Estimates for ideal, clean interfaces

Task: estimate the estimated r2SCAN+rVV10 result for tetragonal AlInAs$_{2}$(001) [zincblende (100)]/tetragonal ZnAl$_{2}$Te$_{4}$(100).
Answer: work of separation 0.41 J m⁻²

Q: What does estimated r2SCAN+rVV10 give for tetragonal TaO$_{2}$(101)/HfO$_{2}$(210) (Pca2$_{1}$) (remark: this method failed a lab check: work of separation)?
A: The work of separation is 2.3 J m⁻².

Task: estimate the estimated r2SCAN+rVV10 result for tetragonal Na$_{2}$HgO$_{2}$(001)/tetragonal MnF$_{2}$(110).
Answer: work of separation 0.6 J m⁻²

Q: What does estimated r2SCAN+rVV10 give for cubic CuCl(110)/rhombohedral NaHF$_{2}$(11$\bar{2}$0)?
A: The work of separation is 0.25 J m⁻².

Task: estimate the estimated r2SCAN+rVV10 result for Pnma La2TiO5(001) on Pnma CaSnO3(100).
Answer: work of separation 1.66 J m⁻²

Task: estimate the estimated r2SCAN+rVV10 result for monoclinic GdNbO$_{4}$(010)/cubic Sc$_{4}$C$_{3}$(110).
Answer: work of separation 1.69 J m⁻²

Task: estimate the estimated r2SCAN+rVV10 result for tetragonal Ti$_{4}$O$_{5}$(101)/hexagonal PtSn(10$\bar{1}$1).
Answer: work of separation 3.34 J m⁻²

Q: What does estimated r2SCAN+rVV10 give for hexagonal K$_{3}$Sb(10$\bar{1}$0)/cubic ZnGa$_{2}$O$_{4}$(111)?
A: The work of separation is 2.1 J m⁻².

Q: What does estimated r2SCAN+rVV10 give for orthorhombic Cr$_{3}$C(011)/hexagonal Ti$_{2}$AlN(0001)?
A: The work of separation is 5.45 J m⁻².

Task: estimate the estimated r2SCAN+rVV10 result for cubic YB$_{12}$(110)/cubic Tm$_{2}$O$_{3}$(110) (remark: this method failed a lab check: work of separation).
Answer: work of separation 2.69 J m⁻²

Task: estimate the estimated r2SCAN+rVV10 result for P-31m BaSb2O6(10-11) on P-4m2 HgCdTe2(100) [zincblende (110)].
Answer: work of separation 0.37 J m⁻²

Task: estimate the estimated r2SCAN+rVV10 result for I4/mcm Nb5Ge3(101) on Pnma NaMgF3(010) (remark: this method failed a lab check: work of separation).
Answer: work of separation 1.02 J m⁻²